Estimated by a model fitted to DFT

ML-HSE06 gives a complex of an Al_Hf substitution and Ge on the Hf site in HfZrO4 [Pc] (an ordered alloy) a binding energy, neutral complex from neutral partners of 0.41 eV.
ML-estimated HSE06 predicts that the Se_Si-Fe_i pair in c-Si has a fixed-charge binding energy (q = 0) of 0.57 eV.